Surrogate-model predictions

HoMg(100) (Pm-3m) on TaO<sub>2</sub>(110) (P4<sub>2</sub>/mnm); ML-estimated r2SCAN+rVV10; ideal work of separation 3.1 J m-2
V<sub>3</sub>Si(100) (Pm-3n) on GaSe(0001) (P-6m2); ML-estimated r2SCAN+rVV10 (remark: this method failed a lab check: work of separation); ideal work of separation 1.4 J m-2
Cu(100) (Fm-3m) on BaCu<sub>2</sub>O<sub>2</sub>(001) (I4<sub>1</sub>/amd); ML-estimated r2SCAN+rVV10 (remark: this method failed a lab check: work of separation); ideal work of separation 1.4 J m-2
CrO<sub>2</sub>(100) (P4<sub>2</sub>/mnm) on MgH<sub>2</sub>(100) (P4<sub>2</sub>/mnm); ML-estimated r2SCAN+rVV10 (remark: this method failed a lab check: work of separation); ideal work of separation 2.4 J m-2
Zn(0001) in contact with AlN(10−10); ML-estimated r2SCAN+rVV10 (remark: this method failed its lab check); ideal work of separation 1.5 J m-2
GaGeTe(0001) (R-3m) on Rb<sub>2</sub>SnCl<sub>6</sub>(110) (Fm-3m); ML-estimated r2SCAN+rVV10; ideal work of separation 0.2 J m-2
Ce(001) in contact with Hf-ended HfB<sub>2</sub>(0001); ML-estimated r2SCAN+rVV10 (remark: this method has passed no lab check, and failed one on pairs that react); ideal work of separation 2.9 J m-2
Ga<sub>2</sub>O<sub>3</sub>(100) (C2/m) on KBr(100) (Fm-3m); ML-estimated r2SCAN+rVV10; ideal work of separation 0.3 J m-2
PbTi<sub>3</sub>O<sub>7</sub>(001) (P2<sub>1</sub>/m) on ZnSb<sub>2</sub>O<sub>6</sub>(100) (P4<sub>2</sub>/mnm); ML-estimated r2SCAN+rVV10; ideal work of separation 0.8 J m-2
V<sub>2</sub>C(010) (Pbcn) on Cu<sub>6</sub>Sn<sub>5</sub>(110) (C2/c); ML-estimated r2SCAN+rVV10; ideal work of separation 3.2 J m-2
Pb(100) (Fm-3m) on TaO<sub>2</sub>(110) (P4<sub>2</sub>/mnm); ML-estimated r2SCAN+rVV10; ideal work of separation 0.8 J m-2
Pd(110) (Fm-3m) on Hf<sub>3</sub>Al<sub>3</sub>C<sub>5</sub>(0001) (P6<sub>3</sub>/mmc); ML-estimated r2SCAN+rVV10; ideal work of separation 4.6 J m-2
Hf(0001) (P6<sub>3</sub>/mmc) on RhTe(10-10) (P6<sub>3</sub>/mmc); ML-estimated r2SCAN+rVV10; ideal work of separation 3.3 J m-2
HoRh(111) (Pm-3m) on Hf<sub>5</sub>Ge<sub>3</sub>(0001) (P6<sub>3</sub>/mcm); ML-estimated r2SCAN+rVV10; ideal work of separation 4.4 J m-2
Pm-3m Ba3SnO(110) on P63/mmc Er(0001); ML-estimated r2SCAN+rVV10; ideal work of separation 1 J m-2
CuAl<sub>2</sub>(110) (I4/mcm) on Ba<sub>2</sub>ZnN<sub>2</sub>(001) (I4/mmm); ML-estimated r2SCAN+rVV10 (remark: this method failed a lab check: work of separation); ideal work of separation 1.5 J m-2
TiN(001) in contact with HfSiO<sub>4</sub>(101); ML-estimated r2SCAN+rVV10 (remark: this method failed a lab check: a work of adhesion's change between two substrates); ideal work of separation 1.3 J m-2
Ir(001) in contact with B-ended W<sub>2</sub>B(001); ML-estimated r2SCAN+rVV10 (remark: this method has passed no lab check, and failed one on pairs that react); ideal work of separation 5.3 J m-2
Nb(110) in contact with MgWO<sub>4</sub>(010); ML-estimated r2SCAN+rVV10 (remark: this method failed a lab check: a work of adhesion's change between two substrates); ideal work of separation 1.7 J m-2
NbRu(101) (P4/mmm) on LuN(100) (Fm-3m); ML-estimated r2SCAN+rVV10 (remark: this method failed a lab check: work of separation); ideal work of separation 2.3 J m-2
TiW(100) (Fd-3m) [bcc (100)] on MgO(100) (Fm-3m); ML-estimated r2SCAN+rVV10 (remark: this method failed a lab check: work of separation); ideal work of separation 0.9 J m-2
La<sub>2</sub>SiO<sub>5</sub>(100) (P2<sub>1</sub>/c) on RbI(100) (Fm-3m); ML-estimated r2SCAN+rVV10; ideal work of separation 0.6 J m-2
P63/mmc Hf(0001) on Fddd RuGa2(010); ML-estimated r2SCAN+rVV10 (remark: this method failed a lab check: work of separation); ideal work of separation 3.9 J m-2
SrRuO<sub>3</sub>(100) (Pnma) on CaSnO<sub>3</sub>(001) (Pnma); ML-estimated r2SCAN+rVV10 (remark: this method failed a lab check: work of separation); ideal work of separation 3.3 J m-2